Learned estimates of DFT results (not calculations):

Task: estimate the ML-r2SCAN and r2SCAN+rVV10 result for CeBr3 (space group P63/m).
Answer: static dielectric constant 10

Q: What does ML-r2SCAN give for InY2Sb3O12 (space group P-1)?
A: The static dielectric constant is 15.

Q: What does ML-HSEsol give for ScCuS2 (space group C2/m)?
A: The static dielectric constant is 15.

Q: What does ML-r2SCAN give for KCdBa2B2O6F (space group P-31c)?
A: The static dielectric constant is 11.

Task: estimate the ML-r2SCAN and HSE06 result for Gd5O10S2Br3 (space group C2/m).
Answer: static dielectric constant 17

Task: estimate the ML-r2SCAN and r2SCAN+rVV10 result for ZrBi2CaS6 (space group R-3m).
Answer: static dielectric constant 43

Task: estimate the ML-r2SCANh result for MgCu2Ge2Rh2S9 (space group Pbca).
Answer: static dielectric constant 11

Q: What does ML-r2SCAN give for Ti3Bi2MgO10 (space group R3)?
A: The static dielectric constant is 51.

Q: What does ML-r2SCAN give for Si2O7B2 (space group Pnn2)?
A: The static dielectric constant is 3.7.

Q: What does ML-r2SCAN give for ScLaTeO6 (space group P-31c)?
A: The static dielectric constant is 16.

Task: estimate the ML-r2SCAN result for Ca2AsO4Cl (space group Pbcm).
Answer: static dielectric constant 9

Q: What does ML-r2SCANh give for WYN3 (space group Pna21)?
A: The static dielectric constant is 52.

Task: estimate the ML-r2SCAN result for NbAl2LiO6 (space group R3).
Answer: static dielectric constant 18

Q: What does ML-r2SCAN give for Ba5Ga6O14 (space group P21/c)?
A: The static dielectric constant is 13.

Task: estimate the ML-r2SCAN result for Ga5Tl3SiO14 (space group P3).
Answer: static dielectric constant 16

Task: estimate the ML-r2SCAN result for MnBe4O5 (space group R3m).
Answer: static dielectric constant 8